Surrogate-model predictions for real and hypothetical materials (not simulated directly):

barium neptunium zirconium oxide (Ba2NpZrO6) (C2/m, monoclinic), (1 0 -1) facet / an ML model of the study of adsorption in HSE06+D4 (starting from r2SCAN's structures) / F* adsorption energy ΔE_ads (hybrid DFT, HSE06+D4): -1.53 eV
uranium cobalt arsenide (UCoAs2) (P4/nmm, tetragonal), (1 0 0) facet / ML-r²SCAN / adsorption energy E_ads of C at the r2SCAN level: 2.40 eV
Pt3In2 intermetallic (Pmma, orthorhombic), (0 1 2) facet / ML-r²SCAN / adsorption energy E_ads of H at the r2SCAN level: -0.65 eV
Sb2Pt3Si5 (1 0 1) (Ibam, orthorhombic) / ML-RPBE / S adsorption energy (RPBE): -0.64 eV
Mo3Sn intermetallic (Pm-3n, cubic), (1 1 0) facet / an ML model of the study of adsorption in HSE06+D4 (starting from r2SCAN's structures) / adsorption energy E_ads of OH calculated using HSE06 with the D4 dispersion correction: -1.23 eV
LaZr3 intermetallic (Pbca, orthorhombic), (0 0 1) facet / ML-RPBE / H adsorption energy (RPBE): -0.76 eV
barium gold antimonide (Ba2AuSb) (Fm-3m, cubic), (1 1 1) facet / an ML model of the study of adsorption in HSE06+D4 (starting from r2SCAN+rVV10's structures) / S* adsorption energy ΔE_ads (hybrid DFT, HSE06+D4): -1.60 eV
ZnBeTe2 (Pmn21), (110) surface / ML-r²SCAN / *H2O adsorption energy ΔE from r2SCAN: -1.09 eV
WRh2Zn intermetallic (Fm-3m, cubic), (1 1 1) facet / ML-r²SCAN / adsorption energy E_ads of F at the r2SCAN level: -1.23 eV
Fe2CoZn (P4/mmm), (001) surface / ML-r²SCAN / adsorption energy E_ads of H at the r2SCAN level: -0.50 eV
lanthanum hafnium nitride (LaHfN2) (R-3m, rhombohedral), (10-14) facet / ML-RPBE / H adsorption energy (RPBE): -0.17 eV
aluminum rhenium germanide (AlRe4Ge4) (Cm, monoclinic), (1 0 1) facet / ML-RPBE / C adsorption energy (RPBE): 2.06 eV
Mg8Pt2Au intermetallic (C2/m, monoclinic), (1 0 1) facet / ML-RPBE / E_ads of CH3 (RPBE): 0.69 eV
barium niobium oxide (Ba2Nb5O9) (P4/mmm, tetragonal), (0 0 1) facet / ML-r²SCAN / adsorption energy E_ads of F at the r2SCAN level: -2.36 eV
samarium nickel boride (SmNiB4) (I4/mmm, tetragonal), (1 1 0) facet / an ML model of the study of adsorption in HSE06 (starting from r2SCAN+rVV10's structures) / O adsorption energy (HSE06): -1.60 eV
yttrium cobaltite (0 0 1) (Pnma, orthorhombic) / an ML model of the study of adsorption in HSE06+D4 (starting from r2SCAN's structures) / adsorption energy E_ads of OH calculated using HSE06 with the D4 dispersion correction: 0.23 eV
strontium aluminum germanide (SrAl2Ge2) (P-3m1, trigonal), (10-13) facet / ML-RPBE / E_ads of CO (RPBE): -0.41 eV
silver magnesium chromium oxide (AgMgCr2O8) (C2/m, monoclinic), (1 3 0) facet / ML-r²SCAN / *H2O adsorption energy ΔE from r2SCAN: -0.85 eV
Ni4MnGeO8 (1 0 0) (F-43m, cubic) / an ML model of the study of adsorption in HSE06 (starting from r2SCAN's structures) / adsorption energy E_ads of CO calculated with the HSE06 hybrid functional: -0.60 eV
SrLa8Co2 intermetallic (C2/m, monoclinic), (1 1 1) facet / ML-RPBE / E_ads of CO (RPBE): -2.12 eV
Y4AlCu3 intermetallic (Pmm2, orthorhombic), (0 0 1) facet / ML-RPBE / H adsorption energy (RPBE): -0.59 eV
Ti5WZn2 (I4/mmm), (001) surface / ML-r²SCAN / adsorption energy E_ads of H at the r2SCAN level: -0.96 eV
indium phosphide (10-12) (P6_3mc, hexagonal) / an ML model of the study of adsorption in HSE06 (starting from r2SCAN+rVV10's structures) / H adsorption energy (HSE06): 0.24 eV
SrRh2Ga2 intermetallic (I4/mmm, tetragonal), (1 0 5) facet / ML-r²SCAN / adsorption energy E_ads of O at the r2SCAN level: -0.79 eV